Properties predicted by machine learning for possibly hypothetical materials (not calculations).

AlGa3Sb4 (space group P-43m, no. 215) by ML-r²SCAN+rVV10 => αV/3 at room temperature 6 10⁻⁶/K
orthorhombic Cu2SnTe3(101)/columbite-type MgNb2O6(010) interface, coincidence cell 3 by ML-r²SCAN+rVV10 with HSE06 band edges (remark: this method failed a lab check) => ΦBn 1.2 eV
Y3PtSi3 (space group C2/m), (010) surface by ML-RPBE => S adsorption energy (RPBE) -2.8 eV
O22V6W2Zn (space group Pnma, no. 62) by ML-r²SCAN+rVV10 => mh* 6 mₑ
Zn4SeS3 (space group R3m), Li on Zn's site by ML-HSE (remark: further charges may be stable) => acceptor ionization energy (0/-1) 0.1 eV
CuPd(110)/CaO(001) (rock salt type) by ML-r²SCAN+rVV10 with HSE06 band edges => ΦBn 3.0 eV
Ag3AlTiTe4 (space group P-43m) by ML-HSE => estimated energy gap 1.6 eV
BrCuHO (space group P2_1/c, no. 14), at 300 K by ML-r²SCAN+U => κL (isotopically pure) 2.7 W/mK
IO6SrTl (space group P312, no. 149) by ML-GGA-PBEsol => G-modulus 33 GPa
B2GaP2Ta (space group Pmmn, no. 59) by ML-r²SCAN => estimated energy gap 0.0 eV
melt-quenched amorphous S-Te-Sb-As (23 at.% Te, 20 at.% Sb and 10 at.% As, balance S) by ML-r²SCAN+D3 (remark: a learned potential made the glass) => formation energy per atom -0.1 eV per atom
melt-quenched amorphous titanium aluminum germanium oxide (Ti0.62Al0.26Ge0.12O1.87) by an ML model of a learned potential => ρ 4.0 g/cm3